Neither calculated nor measured, every value below is a machine-learned model's estimate of what the named method would find. Some random noise has been added.

Result for the first-neighbour pair formed by Zn at an interstitial site and the Ru-on-Ti substitution in TiO2 (P42/mnm), estimated HSE06 level, neutral-pair binding energy: 2.91 eV.
According to estimated HSE06, the binding energy (drop in energy from two distant neutral defects to one neutral pair) for one Pt atom in an interstitial position with a single As atom replacing Si as its nearest neighbour in Si (Fd-3m) equals 0.07 eV.
Estimated r2SCAN segregation energy per atom (most stable interface position minus a position inside the semiconductor) for an interface between PdCu3 and Si(110) containing Fe at an interstitial site (remark: an idealized interface): -1.9 eV.
Note that the estimated HSE06 interstitial-to-cluster binding energy for an extra B atom between lattice sites bound to a vacancy decorated with three Sn on adjacent substitutional sites in silicon (remark: all defects neutral) is 5.58 eV.
For one N atom in place of a host Ge atom located at the Ge(111)/Lu3Si5 boundary (remark: an idealized interface), the bulk-to-interface segregation energy at the estimated r2SCAN level of theory is -4.0 eV.
We report the estimated HSE06 trapping energy (energy released when the neutral cluster binds one more neutral interstitial) for the defect in Si made by adding a single Ti interstitial to the vacancy-centred Sn4V cluster as 1.6 eV.
For the interface segregation energy (referenced to the dopant inside the semiconductor, negative if the best interface site attracts it) for a single S atom replacing Si at the interface between TiPt8 and Si(110) (remark: an idealized interface), the estimated r2SCAN value is -2.0 eV.
Turning to a defect pair in silicon with a substitutional Cd atom next to one Ta atom in place of a host Si atom, the estimated HSE06 pair binding strength (energy by which the neutral pair lies below its separate neutral constituents) amounts to 1.21 eV.
The estimated r2SCAN+rVV10 number for the work of adhesion (energy per area to part the interface into relaxed surfaces, leaving the impurity where the energy is lower) of an interface holding a sheet density of 4.1e14 F atoms per cm² between Na(110) and CrB-type TaB(111) (remark: this method has passed no lab check, and failed one on pairs that react) is 1.4 J/m².
The estimated HSE06 data give the pair binding energy (energy of the isolated neutral defects minus that of the neutral pair) for an extra Zn atom between lattice sites directly beside one Bi atom in place of a host Zn atom in ZnS (F-43m) as 1.1 eV.
For reference, the estimated r2SCAN interfacial work of separation for the Bi(0001)/Al-ended 211 MAX-type V2AlC(0001) junction incorporating C at a dose of 1.2e15 cm^-2 (remark: not checked against measurements) is 0.04 J/m².
In the case of an extra Pt atom between lattice sites at the interface of Si(001) with an overlayer of amorphous Y2O3 (remark: an idealized interface; a learned potential made the glass), the bulk-to-interface segregation energy from estimated r2SCAN is -0.7 eV.
Within estimated HSE06, the attachment energy (one extra neutral interstitial joining a neutral cluster, positive if bound) for the Mn_i defect bound to a vacant site bordered by one B in substitutional positions in silicon comes to 4.2 eV.
Modelling an interstitial Cr atom located at the Si(110)/PtAl2 (relaxed from COD 9009032) boundary (remark: an idealized interface) with estimated r2SCAN, one finds that the energy of segregation (dopant at the optimal interface site minus dopant in the semiconductor) is -1.7 eV.
Within the estimated r2SCAN approximation, the segregation energy (energy change on moving the dopant from inside the semiconductor to its most stable interface site) for a substitutional Al atom at the interface of BaSi (relaxed from COD 2311051) on Si(001) (remark: an idealized interface) takes the value -1.21 eV.
Within estimated HSE06, the incremental binding energy (separate cluster and interstitial minus the combined complex, all neutral) for the complex formed when an interstitial O atom joins a vacancy with four Bi on neighbouring lattice sites in Ge (Fd-3m) comes to 0.0 eV.
